At the ML-r²SCAN+rVV10 level, amorphous B82Al18 oxynitride with 15% N (remark: a learned potential made the glass) shows a Young's modulus of 55 GPa. According to ML-r²SCAN+rVV10, amorphous Zr–Hf–Ti–Al–O (14.72 at.% Zr, 13.38 at.% Hf, 4.68 at.% Ti, 0.67 at.% Al and 66.56 at.% O) (remark: a learned potential made the glass) has a Young's modulus of 140 GPa. At the ML-r²SCAN+rVV10 level, amorphous Si38C44H18 at 1.790 g/cm³ (remark: a learned potential made the glass) shows a Young's modulus of 104 GPa. According to ML-r²SCAN+rVV10, amorphous La–Nb–O (22.8 at.% La, 12.3 at.% Nb and 64.9 at.% O) (remark: a learned potential made the glass) has a Young's modulus of 79 GPa. According to ML-r2SCAN, amorphous FeWBP (atomic ratio Fe:W:B:P = 82:2:8:8) (remark: a learned potential made the glass; the modulus is about 15% above a fully relaxed glass's) has a Young's modulus of 153 GPa. According to ML-r²SCAN+rVV10, amorphous In–Ca–O–N (33.9 at.% In, 15.9 at.% Ca, 17.1 at.% O and 33.1 at.% N) (remark: a learned potential made the glass) has a Young's modulus of 82 GPa. At the ML-r²SCAN+rVV10 level, amorphous K–Si–Sn–O (21.6 at.% K, 12.8 at.% Si, 9.7 at.% Sn and 55.8 at.% O) (remark: a learned potential made the glass) shows a Young's modulus of 40.8 GPa. According to ML-r²SCAN+rVV10, amorphous Si50Mg25Ca16B9 oxynitride with 25% N (remark: a learned potential made the glass) has a Young's modulus of 101 GPa. According to ML-r2SCAN, amorphous CoNbMoC (atomic ratio Co:Nb:Mo:C = 82:9:3:6) (remark: a learned potential made the glass; the modulus is about 15% above a fully relaxed glass's) has a Young's modulus of 159 GPa. At the ML-r²SCAN+rVV10 level, amorphous B35Si35Li30 oxide (remark: a learned potential made the glass) shows a Young's modulus of 54 GPa. According to ML-r²SCAN+rVV10, amorphous Bi–Si–O (23.9 at.% Bi, 13.4 at.% Si and 62.7 at.% O) (remark: a learned potential made the glass) has a Young's modulus of 53 GPa. At the ML-r²SCAN+rVV10 level, amorphous Ti72Hf25Na3 oxide (remark: a learned potential made the glass) shows a Young's modulus of 127 GPa.